Compound & Functional & Remark & Result \\
\hline
junction between β-Ga$_{0.75}$Al$_{1.25}$O$_3$ and β-Al$_{0.75}$In$_{0.5}$Ga$_{0.75}$O$_3$ (substrate: β-Al$_{1.5}$In$_{0.25}$Ga$_{0.25}$O$_3$(−201)) & an ML model of a dielectric-dependent hybrid + SOC & this method failed a lab check & valence band offset of β-Al$_{1.25}$Ga$_{0.75}$O$_3$ with respect to β-Al$_{0.75}$In$_{0.5}$Ga$_{0.75}$O$_3$ -0.65 eV \\
junction between strontium stannate and silver tantalate (substrate: K$_{0.5}$Ag$_{0.5}$TaO$_3$(001)) & an ML model of a dielectric-dependent hybrid + SOC & this method failed a lab check & valence band offset of SrSnO$_3$ with respect to AgTaO$_3$ -1.19 eV \\
junction between sodium tantalate and silver antimonate (substrate: NaNbO$_3$(001)) & an ML model of a dielectric-dependent hybrid + SOC & this method failed a lab check & valence band offset of NaTaO$_3$ with respect to AgSbO$_3$ -1.07 eV \\
junction between β-Ga$_{1.25}$Al$_{0.75}$O$_3$ and β-AlGaO$_3$ (substrate: β-In$_{0.25}$Ga$_{1.75}$O$_3$(010)) & an ML model of a dielectric-dependent hybrid + SOC & this method failed a lab check & valence band offset of β-Al$_{0.75}$Ga$_{1.25}$O$_3$ with respect to β-AlGaO$_3$ 0.03 eV \\
β-AlGaO3/β-Al1.5Ga0.5O3 on β-Al0.75In0.5Ga0.75O3(−201) & an ML model of a dielectric-dependent hybrid + SOC & this method failed a lab check & valence band offset of β-AlGaO$_3$ with respect to β-Al$_{1.5}$Ga$_{0.5}$O$_3$ 0.19 eV \\
junction between sodium antimonate and K$_{0.5}$Ag$_{0.5}$Ta$_{0.5}$Nb$_{0.5}$O$_3$ (substrate: Sr$_{0.5}$Pb$_{0.5}$Zr$_{0.5}$Hf$_{0.5}$O$_3$(001)) & an ML model of a dielectric-dependent hybrid + SOC & this method failed a lab check & valence band offset of NaSbO$_3$ with respect to K$_{0.5}$Ag$_{0.5}$Ta$_{0.5}$Nb$_{0.5}$O$_3$ -0.60 eV \\
junction between Ba$_{0.5}$Sr$_{0.5}$Zr$_{0.25}$Sn$_{0.75}$O$_3$ and LaSc$_{0.75}$Ga$_{0.25}$O$_3$ (substrate: SrTiO$_3$(001)) & an ML model of a dielectric-dependent hybrid + SOC & this method failed a lab check & valence band offset of Ba$_{0.5}$Sr$_{0.5}$Zr$_{0.25}$Sn$_{0.75}$O$_3$ with respect to LaGa$_{0.25}$Sc$_{0.75}$O$_3$ -0.71 eV \\
junction between BaTi$_{0.25}$Zr$_{0.75}$O$_3$ and bismuth scandate (substrate: KNbO$_3$(001)) & an ML model of a dielectric-dependent hybrid + SOC & this method failed a lab check & valence band offset of BaZr$_{0.75}$Ti$_{0.25}$O$_3$ with respect to BiScO$_3$ -1.08 eV \\
junction between barium stannate and PbTi$_{0.25}$Sn$_{0.75}$O$_3$ (substrate: PrScO$_3$(001)) & an ML model of a dielectric-dependent hybrid + SOC & this method failed a lab check & valence band offset of BaSnO$_3$ with respect to PbSn$_{0.75}$Ti$_{0.25}$O$_3$ -1.22 eV \\
junction between potassium tantalate and SrHf$_{0.25}$Zr$_{0.75}$O$_3$ (substrate: YInO$_3$(001)) & an ML model of a dielectric-dependent hybrid + SOC & this method failed a lab check & valence band offset of KTaO$_3$ with respect to SrZr$_{0.75}$Hf$_{0.25}$O$_3$ 0.34 eV \\
junction between Bi$_{0.5}$La$_{0.5}$AlO$_3$ and Ag$_{0.5}$K$_{0.5}$TaO$_3$ (substrate: Ba$_{0.5}$Sr$_{0.5}$TiO$_3$(001)) & an ML model of a dielectric-dependent hybrid + SOC & this method failed a lab check & valence band offset of La$_{0.5}$Bi$_{0.5}$AlO$_3$ with respect to K$_{0.5}$Ag$_{0.5}$TaO$_3$ 0.02 eV \\
junction between Ca$_{0.5}$Sr$_{0.5}$SnO$_3$ and Ca$_{0.5}$Pb$_{0.5}$Hf$_{0.25}$Ge$_{0.75}$O$_3$ (substrate: SrTiO$_3$(001)) & an ML model of a dielectric-dependent hybrid + SOC & this method failed a lab check & valence band offset of Sr$_{0.5}$Ca$_{0.5}$SnO$_3$ with respect to Ca$_{0.5}$Pb$_{0.5}$Hf$_{0.25}$Ge$_{0.75}$O$_3$ -1.76 eV \\
junction between calcium hafnate and strontium stannate (substrate: NdGaO$_3$(001)) & an ML model of a dielectric-dependent hybrid + SOC & this method failed a lab check & valence band offset of CaHfO$_3$ with respect to SrSnO$_3$ 0.45 eV \\
β-Al0.5In0.25Ga1.25O3/β-Al1.5In0.5O3 on β-Al1.5In0.25Ga0.25O3(001) & an ML model of a dielectric-dependent hybrid + SOC & this method failed a lab check & valence band offset of β-Al$_{0.5}$In$_{0.25}$Ga$_{1.25}$O$_3$ with respect to β-Al$_{1.5}$In$_{0.5}$O$_3$ 0.30 eV \\
junction between CaZr$_{0.5}$Sn$_{0.5}$O$_3$ and Pb$_{0.5}$Sr$_{0.5}$ZrO$_3$ (substrate: BaSn$_{0.5}$Ti$_{0.5}$O$_3$(001)) & an ML model of a dielectric-dependent hybrid + SOC & this method failed a lab check & valence band offset of CaSn$_{0.5}$Zr$_{0.5}$O$_3$ with respect to Sr$_{0.5}$Pb$_{0.5}$ZrO$_3$ -1.49 eV \\
La0.5Bi0.5ScO3/SrTiO3 on PbSnO3(001) & an ML model of a dielectric-dependent hybrid + SOC & this method failed a lab check & valence band offset of La$_{0.5}$Bi$_{0.5}$ScO$_3$ with respect to SrTiO$_3$ 0.29 eV \\